{"compound": "CuNiPdF₆", "space_group": "P1, no. 1", "method": "ML-r2SCAN+U", "largest atomic moment [μB]": 1.75}
{"compound": "Ga₄SbAs₃", "space_group": "P4̄3m, no. 215", "system": "neutral antimony-site vacancy (V_{Sb}), under antimony-rich conditions", "method": "ML-r2SCAN+rVV10", "unrelaxed formation energy [eV]": 3.67}
{"compound": "Sr₂Sn₂As₂P", "space_group": "C2/m, no. 12", "method": "ML-r2SCAN+rVV10", "interband ε2 (1 eV)": 4.72}
{"compound": "Co₂FeSi (111) grown on SnSe (010) [Cmcm], coincidence cell 2", "method": "ML-r2SCAN+rVV10", "shortest distance across [Å]": 2.43}